Machine-learning estimates, not calculations

ML-estimated r²SCAN+rVV10 run on Ag(110) [Fm3̄m] on CuAl(001) [C2/m] finished: work of separation (WoS) = 2.11 J m-2
ML-estimated r²SCAN+rVV10 run on Fe(110) [Im3̄m] on Pr₂O₂S(0001) [P3̄m1] (remark: this method failed a lab check: work of separation) finished: work of separation (WoS) = 1.52 J m-2
ML-estimated r²SCAN+rVV10 run on Ir₂P(110) [Fm3̄m] on MgCu₂(110) [Fd3̄m] finished: work of separation (WoS) = 3.75 J m-2
ML-estimated r²SCAN+rVV10 run on C2/m Ni3Sn4(20-1) on Fm-3m Co2MnSi(111) finished: work of separation (WoS) = 3.51 J m-2